{"formula": "Sc8VBi2O17", "sg": "No. 166", "xc": "ML-r2SCAN+rVV10", "electron band mass [mₑ]": 7.1}
{"formula": "Rb5GeP3", "sg": "No. 62", "xc": "ML-r2SCAN+rVV10", "electron band mass [mₑ]": 1.53}
{"formula": "SrCa2La3In3O12", "sg": "No. 35", "xc": "ML-r2SCAN meta-GGA", "electron band mass [mₑ]": 0.47}
{"formula": "RbCsCdF4", "sg": "No. 107", "xc": "ML-r2SCAN meta-GGA", "electron band mass [mₑ]": 0.52}
{"formula": "RaOsCl6", "sg": "No. 166", "xc": "ML-r2SCAN+rVV10", "electron band mass [mₑ]": 11.6}
{"formula": "Sm4Po3S4", "sg": "No. 12", "xc": "ML-r2SCAN+rVV10", "electron band mass [mₑ]": 0.43}
{"formula": "Bi2ZnSnO6", "sg": "No. 146", "xc": "ML-r2SCAN meta-GGA", "electron band mass [mₑ]": 0.90}
{"formula": "BeMgGe2As4", "sg": "No. 119", "xc": "ML-HSE06 with spin-orbit coupling where it matters, over all directions", "electron band mass [mₑ]": 0.136}
{"formula": "RbGa2P5O16", "sg": "No. 7", "xc": "ML-r2SCAN meta-GGA", "electron band mass [mₑ]": 0.54}
{"formula": "Ca2Al5F19", "sg": "P21/m", "xc": "ML-r2SCAN meta-GGA", "electron band mass [mₑ]": 0.62}
{"formula": "C26H26BrN3O3", "sg": "No. 1", "xc": "ML-r2SCAN+rVV10", "electron band mass [mₑ]": 9.3}
{"formula": "Bi2ZnF12", "sg": "No. 2", "xc": "ML-r2SCAN+rVV10", "electron band mass [mₑ]": 0.82}
{"formula": "Cs2NaLuCl6", "sg": "No. 225", "xc": "ML-r2SCAN+rVV10", "electron band mass [mₑ]": 1.29}
{"formula": "Cu2CdSiSe2S2", "sg": "No. 42", "xc": "ML-r2SCAN meta-GGA", "electron band mass [mₑ]": 0.185}
{"formula": "HgGePtS4", "sg": "No. 74", "xc": "ML-r2SCAN meta-GGA", "electron band mass [mₑ]": 0.28}
{"formula": "Ba9Sr10Te3As6P13", "sg": "C2/c", "xc": "ML-r2SCAN+rVV10", "electron band mass [mₑ]": 1.68}
{"formula": "Na5YMo4O16", "sg": "No. 88", "xc": "ML-r2SCAN meta-GGA", "electron band mass [mₑ]": 4.9}
{"formula": "C16H14P4O3Se", "sg": "C2", "xc": "ML-r2SCAN+rVV10", "electron band mass [mₑ]": 5.4}
{"formula": "Mn13Ge2I24", "sg": "No. 163", "xc": "ML-r2SCAN+U+rVV10", "electron band mass [mₑ]": 1.19}
{"formula": "AcH2Cl", "sg": "Ima2", "xc": "ML-r2SCAN+rVV10", "electron band mass [mₑ]": 0.84}
{"formula": "DyUO4", "sg": "I41/amd", "xc": "ML-r2SCAN meta-GGA", "electron band mass [mₑ]": 3.5}
{"formula": "LaBi2O4I", "sg": "No. 123", "xc": "ML-r2SCAN meta-GGA", "electron band mass [mₑ]": 0.243}
{"formula": "Li3AlAg2OsF12", "sg": "P21", "xc": "ML-r2SCAN meta-GGA", "electron band mass [mₑ]": 32}
{"formula": "BaNaZrF7", "sg": "No. 62", "xc": "ML-r2SCAN meta-GGA", "electron band mass [mₑ]": 18.6}
{"formula": "Sr3Ac2UN6", "sg": "No. 12", "xc": "ML-r2SCAN meta-GGA", "electron band mass [mₑ]": 2.47}
{"formula": "TlAg2AlF6", "sg": "No. 148", "xc": "ML-r2SCAN meta-GGA", "electron band mass [mₑ]": 0.76}
{"formula": "Al4As2Se3", "sg": "No. 1", "xc": "ML-r2SCAN+rVV10", "electron band mass [mₑ]": 0.37}
{"formula": "RhAuSe2", "sg": "No. 194", "xc": "ML-r2SCAN meta-GGA", "electron band mass [mₑ]": 0.29}
{"formula": "Ho4P2O3", "sg": "P-3m1", "xc": "ML-HSE06 + SOC", "electron band mass [mₑ]": 0.58}
{"formula": "Na2HgPdF6", "sg": "No. 1", "xc": "ML-r2SCAN meta-GGA", "electron band mass [mₑ]": 1.54}
{"formula": "Ho(NO3)3", "sg": "P21/c", "xc": "ML-r2SCAN+rVV10", "electron band mass [mₑ]": 3.8}
{"formula": "Ca3Si3Pb3S10", "sg": "No. 160", "xc": "ML-HSE06 with spin-orbit coupling where it matters", "electron band mass [mₑ]": 0.60}